Machine-learning estimates, not calculations

{"formula": "4H-SiC", "case": "substitutional Bi on the C site and substitutional Co on the Si site on neighbouring sites", "xc": "surrogate HSE06", "energy gain upon Bi_C(+1) + Co_Si(-2) → Bi_C–Co_Si(-1) [eV]": 1.81}
{"formula": "HfO2", "sg": "Pca21", "case": "Te on O's site next to a vacancy of O", "xc": "ML-estimated HSE06", "fixed-charge binding energy for Te_O(0) + v_O(-2) → Te_O–v_O(-2) [eV]": 1.25}
{"formula": "α-quartz SiO2", "sg": "P3221", "case": "extra F atom between lattice sites with substitutional Sb on the Si site as its nearest neighbour", "xc": "estimated HSE06", "fixed-charge binding energy (q = -2) [eV]": -0.18}